Estimated by a model fitted to DFT

Formula & Theory & Remark & W_sep [J/m^2] \\
\hline
Ru(0001) bonded to Na2O(110) & ML-estimated r2SCAN+rVV10 & this method failed a lab check: a work of adhesion's change between two substrates & 1.24 \\
orthorhombic TaB(001) on top of trigonal Ag2F(10-10) & ML-estimated r2SCAN+rVV10 & - & 3.08 \\
Pnma SrZnO2(001) on P42/mnm TiO2(110) & ML-estimated r2SCAN+rVV10 & - & 1.19 \\
Ce(111) on Mg-ended KMgF3(001) (cubic perovskite structure) & ML-estimated r2SCAN+rVV10 & this method failed a lab check: a work of adhesion's change between two substrates & 0.74 \\
Cd(0001) bonded to CaO(001) & ML-estimated r2SCAN+rVV10 & this method failed a lab check: a work of adhesion's change between two substrates & 0.63 \\
monoclinic Sr2Ru3O10(10-1) on top of cubic VRh3(100) & ML-estimated r2SCAN+rVV10 & - & 4.2 \\
I-4 Ni3P(100) on I4/mmm SrGa4(112) & ML-estimated r2SCAN+rVV10 & - & 2.4 \\
Nb(110) bonded to NbN(001) & ML-estimated r2SCAN+rVV10 & this method has passed no lab check, and failed one on pairs that react & 3.09 \\
cubic TbHg(100) on top of cubic Pt(100) & ML-estimated r2SCAN+rVV10 & - & 5.04 \\
orthorhombic Pd3B(010) on top of hexagonal TaB2(0001) & ML-estimated r2SCAN+rVV10 & - & 3.97 \\
Au(001) bonded to NiSi2(111) & ML-estimated r2SCAN+rVV10 & this method has passed no lab check, and failed one on pairs that react & 2.51 \\
I4/mcm KN3(112) on Ibam SiSe2(010) & ML-estimated r2SCAN+rVV10 & - & 0.18 \\